ML-HSE06 + spin-orbit coupling gives MgS0.8125Se0.1875/Al0.375Ga0.625As0.9375P0.0625 on GaAs(110) (remark: this method failed a lab check) a valence band step from Al₀.₃₇₅Ga₀.₆₂₅As₀.₉₃₇₅P₀.₀₆₂₅ to MgS₀.₈₁₂₅Se₀.₁₈₇₅ of -2.2 eV.

ML-r2SCAN gives amorphous Sb21Se50S29 (remark: a learned potential made the glass) a static dielectric constant of 15.

ML-r2SCAN predicts that the Mg_La + La_Mg antisite pair in La₄MgPd₅ (P4/mmm, tetragonal) (charge: 0) has an antisite pair formation energy (nearby sites) of 0.5 eV.

ML-r²SCAN with HSE06 band edges predicts that YSe/Cd₂SeTe(001) (remark: this method failed a lab check) has a Schottky barrier height for electrons of -0.1 eV.